Surrogate-model predictions

ML-estimated HSE06 run on ferroelectric orthorhombic hafnia, W–W defect pair (W_Hf–W_Hf) (remark: shallow levels aren't counted) finished: (0/-1) defect level below the bottom of the conduction band = 1.35 eV